Estimated by a model fitted to DFT

| compound | method | work of separation [J/m²] |
|---|---|---|
| tetragonal Mo₅Ge₃(100) on top of tetragonal Zr₉S₂(001) | surrogate r²SCAN+rVV10 | 3.92 |